Output of a DFT surrogate for known or invented materials.

1. amorphous SiTaON (23.1 at.% Si, 11.4 at.% Ta, 47.2 at.% O and 18.3 at.% N): ML-hybrid DFT (HSE06) (remark: a learned potential made the glass) predicted gap with tail states 3.38 eV
2. amorphous aluminum silicon yttrium oxide (Si/(Al+Si+Y) = 0.26, Y/(Al+Si+Y) = 0.12): ML-hybrid DFT (HSE06) (remark: a learned potential made the glass) predicted gap with tail states 5.51 eV
3. amorphous As-Ge-S (33 at.% Ge and 24 at.% S, balance As): ML-hybrid DFT (HSE06) (remark: a learned potential made the glass) predicted gap without tail states 1.71 eV
4. amorphous Se-Ca-Sb (7 at.% Ca and 6 at.% Sb, balance Se): ML-hybrid DFT (HSE06) (remark: a learned potential made the glass) predicted gap without tail states 1.97 eV